Every entry in this file is a machine-learned estimate of what the listed functional would return, not a calculated or measured result. Some random noise has been added.

In ML-r²SCAN, the segregation energy (dopant energy at the best interface site minus that inside the semiconductor) associated with the Cu interstitial where Cu meets Si(111) (remark: an idealized interface) is -0.7 eV.
For the total binding energy (energy released on assembling the neutral cluster from isolated neutral defects) of a vacancy whose nearest neighbours include two C and two Be in diamond cubic Si (Fd3̄m, no. 227), ML-HSE06 yields about 4.13 eV.
Checked the ML-r²SCAN+rVV10 interfacial work of separation for the interface between NiAl(110) and CuAl2-type Ni2B(112) containing B at 2/3 monolayer coverage (remark: this method has passed no lab check, and failed one on pairs that react) and got 3.06 J m⁻².
For the Ta–vacancy pair (Ta_Si–V_Si) in diamond cubic Si (Fd-3m), we find the ML-HSE06 binding energy (positive if they attract) (between neutral defects) to be 3.4 eV.
The trapping energy (energy released when the neutral cluster binds one more neutral interstitial) for a single BiV defect in Ge (germanium) after capturing Na at an interstitial site, according to ML-HSE06, is 1.58 eV.
The ML-r²SCAN functional places the interface segregation energy (referenced to the dopant inside the semiconductor, negative if the best interface site attracts it) for the Cr_i defect at the boundary between Si(110) and a film of Ir (fcc) (remark: an idealized interface) at -1.80 eV.
The ML-HSE06 result for the complex binding energy (positive if bound) for neutral defects of the Li_Si–Nb_i complex in elemental silicon is 3.3 eV.
For a film of Cu(001) on aluminium diboride-type ScB2(10-11) with a sheet density of 6.0e14 S atoms per cm² at the interface (remark: this method has passed no lab check, and failed one on pairs that react), the interfacial work of separation at the ML-r²SCAN+rVV10 level of theory is 1.03 J m⁻².
Method: ML-r²SCAN; property: best-site segregation energy; structure: the CaSi (CrB type)/SiGe(001) heterointerface hosting the Ti_i defect (remark: an idealized interface); value: -1.2 eV.
Q: What is the ML-r²SCAN bulk-to-interface transfer energy (dopant energy at the best interface site minus that in the semiconductor) for Zn on the Si sublattice at the boundary between Si(001) and a film of HfSn (remark: an idealized interface)? A: -1.7 eV.
With exchange and correlation described by ML-HSE06, the binding energy (positive if they attract) (between neutral defects) for a nearest-neighbor S$_{\mathrm{i}}$–Hf$_{\mathrm{i}}$ pair in germanium is 1.5 eV.
Note on Si on Al's site next to interstitial Pd in wurtzite AlN (P63mc): binding energy (positive if they attract) (between neutral defects) with ML-HSE06 is about 1.0 eV.
